According to ML-HSE, Si on Ga's site in GaN (space group F-43m) (remark: further charges may be stable) has a transition level below conduction band (+1/0) of 0.03 eV.

According to ML-HSE, interstitial Li in Ag2MgGeO4 (space group I-4) (remark: further charges may be stable) has a transition level below conduction band (+1/0) of 0.03 eV.

At the ML-HSE level, the Li_Ga defect in orthorhombic ordered Ga0.25Al0.75N (space group Pmn2_1, orthorhombic) (remark: further charges may be stable) shows a transition level below conduction band (+1/0) of 4.51 eV.

According to ML-DD-RSH-CAM, the Ga_Al defect in cubic Al3As4B (space group P-43m, cubic) (remark: further charges may be stable) has a transition level below conduction band (+1/0) of 1.91 eV.